Calculated results with some random noise added

1. α-quartz SiO2, one F atom in an interstitial position as a nearest neighbour of C occupying one Si site: approximate HSE06 (remark: C_Si–F_i(0) can rearrange into a lower defect; C_Si–F_i can rearrange into a lower defect; F_i can rearrange into a lower defect) pair binding energy at total charge 0 1.03 eV
2. rhombohedral LaAlO3 (R-3c), missing oxygen atom: approximate HSE06 (+2/+1) level measured from the valence band maximum 3.35 eV
3. GaN (P63mc), As migration by the interstitial mechanism, wurtzite, charge +3: approximate r2SCAN migration energy (within the (0 0 1) plane) 0.32 eV
4. Ga2O3 (C2/m), mobile interstitial Pt, q = 0, β-phase: approximate HSE06 hopping barrier for long-range diffusion (along [0 1 0]) 1.1 eV